Estimates, from a fitted model

# ML-estimated band gap [eV]; ML-estimated Debye temperature [K]; ML-estimated heat conductivity [W m⁻¹ K⁻¹]
In1.95Ga0.05FeS4 = 1.42 258 2.3
SrBaCaB<sub>2</sub>O<sub>6</sub> = 6.03 389 2.1
RbTa<sub>2</sub>Ag<sub>11</sub>P<sub>4</sub>O<sub>21</sub> = 2.74 239 0.66
SrZn<sub>3</sub>H<sub>2</sub>As<sub>2</sub>O<sub>10</sub> = 4.09 386 1.8
ZnAgBiS3 = 1.37 208 0.51
Sr2.7Ca0.3Bi1.06N0.97O0.05 = 0.89 253 1.3
Si3PtO3 = 2.49 425 5.1
PbSmO<sub>2</sub>Cl (I4/mmm) = 3.47 229 1.5